Throughout this document, values are a machine-learned model's estimates of what the named functional would produce, not calculations or measurements. Some random noise has been added.

The estimated r2SCAN+rVV10 number for the interfacial work of separation (both surfaces relaxed, impurity retained by the one that binds it more strongly) of an overlayer of Ca(111) on FeB-structured TiSi(210) with a sheet density of 1.3e15 Al atoms per cm² at the buried interface (remark: this method has passed no lab check, and failed one on pairs that react) is about 2.0 J m⁻².
Estimated DFT (r2SCAN) puts the interface segregation energy (lowest-energy interface site minus semiconductor bulk site) for one Ag atom in an interstitial position at the buried interface of TiAl$_3$ (D022)-covered Si(111) (remark: an idealized interface) at -2.8 eV.
Method: estimated hybrid DFT (HSE06); property: trap binding energy (last interstitial only, all species neutral, positive if trapped); structure: the Ag interstitial held at a single Al4V defect in α-germanium; value: 2.64 eV.
For reference, the estimated hybrid DFT (HSE06) E_b (energy released on pairing) for neutral pair from neutral constituents for the barium-silver pair (Ba_Si–Agᵢ) in zincblende Si₀.₅Ge₀.₅ (ordered alloy phase) is 2.3 eV.
